These calculated values have been blurred a little, so none is exact.

The table lists the approximate r²SCAN (VASP, relaxed, force limit: 0.01) change in electron Schottky barrier height for P substituting for Si in atomic plane 2 of the interface between amorphous Ti0.50(Si,Ge)0.50 and Si0.5Ge0.5 (site 1, coordinated by 3 Ge and 1 Si, sample 4) as -0.16 eV.
For reference, the approximate HSE06 (Ansatz, unrelaxed, k points: 2) change in electron Schottky barrier height for B_Si at the a-Ti0.50Si0.50/Si contact (plane 2, site 1, 4 Si neighbours, sample 14) is about 0.3 eV.
The table lists the approximate r²SCAN (Ansatz, unrelaxed, k points: 4, spin orbit: False) change in electron Schottky barrier height for tin incorporated in the film on the silicon site surrounded by 6 titanium and 2 silicon atoms (site 1) in sample 11 of silicon contacted with amorphous Ti0.50Si0.50 as 0.17 eV.
In the approximate r²SCAN (Ansatz, unrelaxed) description of B in a void of the film (site 2, with no as neighbours) at a contact of amorphous Ti0.50(Si,Ge)0.50 on Si0.5Ge0.5, sample 3, the change in electron Schottky barrier height is about 0.1 eV.
With exchange and correlation described by approximate r²SCAN (VASP, relaxed), the change in electron Schottky barrier height for As_Si at the a-Ti0.50Si0.50/Si contact (plane 2, site 1, 4 Si neighbours, sample 14) is about 0.0 eV.
